BaAl2O4 (P63) was studied in ML-r²SCAN shifted to the HSE06 gap, where its index of refraction along c at a wavelength of 589 nm equals 1.68. Within ML-r²SCAN shifted to the HSE06 gap, Sr2LaBe2TaO8 (P4/mmm) is found to have an index of refraction along c at a wavelength of 589 nm of 2.03. Within ML-r²SCAN shifted to the HSE06 gap, SnOS (No. 81) is found to have an index of refraction along c at a wavelength of 589 nm of 2.28. Within ML-r²SCAN shifted to the HSE06 gap, CaTl2F8 (No. 124) is found to have an index of refraction along c at a wavelength of 589 nm of 1.63. Within ML-r²SCAN+U+rVV10 shifted to the HSE06 gap, Na2TeI5Cl (Cm) is found to have an index of refraction along c at a wavelength of 589 nm of 2.95. Within ML-r²SCAN+rVV10 shifted to the HSE06 gap, HfP2O6F2 (No. 147) is found to have an index of refraction along c at a wavelength of 589 nm of 1.58. Na4RaN2 (I41/amd) was studied in ML-r²SCAN shifted to the HSE06 gap, where its index of refraction along c at a wavelength of 589 nm equals 2.82. Within ML-r²SCAN+rVV10 shifted to the HSE06 gap, RbPrSe4 (P4/nbm) is found to have an index of refraction along c at a wavelength of 589 nm of 2.29.